Read every value below as a machine-learned estimate of what the stated method would give, not as a calculation or measurement. Some random noise has been added.

The short answer is that the ML-estimated HSE06 incremental binding energy (separate cluster and interstitial minus the combined complex, all neutral) for a dopant-vacancy complex of composition N3V in α-Ge after capturing a single Na interstitial is 3.2 eV.
Method: ML-estimated HSE06; property: interstitial binding energy (relative to the existing neutral cluster and a distant neutral interstitial, positive if bound); structure: the complex formed when a single Zr interstitial joins the CV complex in diamond-cubic germanium; value: 4.6 eV.
The ML-estimated r²SCAN segregation energy (energy change on moving the dopant from inside the semiconductor to its most stable interface site) for a single H interstitial at the Ge(110) face beneath a layer of Fe (remark: an idealized interface) is -1.32 eV.
Our ML-estimated HSE06 estimate of the binding energy (energy released when two neutral defects form a neutral pair) for P occupying one Te site immediately neighbouring an added Ni atom on top of the layer in 1L MoTe2 is 1.0 eV.
Turning to Co(0001) bonded to WO3(001) with 5.5e14 atoms/cm² of B in between (remark: this method failed a lab check: a work of adhesion's change between two substrates), the ML-estimated r²SCAN+rVV10 work of separation amounts to 1.1 J/m2.
